formula & space group & case & functional & remark & result \\
\hline
largely disordered Ni3La on amorphous HfO2 with 7 O/nm² between them & - & - & ML-r²SCAN & a learned potential made the glass & unrelaxed interfacial separation energy per unit area 3.2 J/m2 \\
rhodium containing dissolved arsenic at 550 kelvin & - & - & ML-r²SCAN & - & grain boundary segregation free energy -0.9 eV \\
B2PtCu4 & R-3m & - & ML-r²SCAN & - & incompressibility 191 GPa \\
Ga$_4$CuSi$_2$ & P-3m1, trigonal & (10-10) facet & ML-r²SCAN & - & workfunction 4.4 eV \\
YSc$_2$N$_3$ & P-3m1, trigonal & H in an interstitial position, at the chemical potential limit most favorable to the defect & ML-r2SCAN with HSE06 band edges & further charges may be stable & formation energy with the Fermi level at midgap 0.7 eV \\
Y$_7$Be$_3$Te$_{11}$PtBr$_7$ & P-1, triclinic & - & ML-r2SCAN+rVV10 & - & electron effective mass m* 1.3 m_0 \\
ReCoNiSi & F-43m, cubic & (110) facet & ML-RPBE & - & hydrogen adsorption energy calculated with the RPBE functional -0.5 eV \\
Bi$_2$GeO$_5$ & Pnma, orthorhombic & - & ML-r²SCAN & - & r2SCAN high-frequency relative permittivity 5.0 \\
NaAcF$_4$ & Cm, monoclinic & - & ML-r²SCAN & - & incompressibility 61 GPa \\
β-(Al$_x$In$_{1-x}$)$_2$O$_3$ (x = 0.75)/β-(Al$_x$Ga$_{1-x}$)$_2$O$_3$ (x = 0.375) interface, strained to β-Al$_{0.25}$In$_{0.25}$Ga$_{1.5}$O$_3$ (010) & - & - & an ML model of a dielectric-dependent hybrid + spin-orbit coupling & this method failed a lab check & E$_c$(second layer) - E$_c$(first layer) -0.1 eV \\
CaSnO$_3$ & P2$_1$/c, monoclinic & - & ML-r²SCAN & - & isotopically pure average lattice thermal conductivity at room temperature (r2SCAN, BTE) 5 W m-1 K-1 \\
VPd3Pt2 & Cmmm & neutral V vacancy, V-rich & ML-r²SCAN & - & defect formation enthalpy ΔH$_f$ 2.4 eV \\